Machine-learning estimates, not calculations

rutile GeO2, nearest-neighbor Y_{Ge}–Ta_{Ge} pair | ML-HSE | E_bind (positive = bound) for (Ta_{Ge}–Y_{Ge})^{+1} formed from Ta_{Ge}^{+1} + Y_{Ge}^{0} 0.38 eV
monoclinic ZrO2 [P21/c, No. 14], nearest-neighbor La_{Zr}–In_{Zr} pair | ML-HSE | E_bind (positive = bound) for (In_{Zr}–La_{Zr})^{0} formed from In_{Zr}^{0} + La_{Zr}^{0} 1.27 eV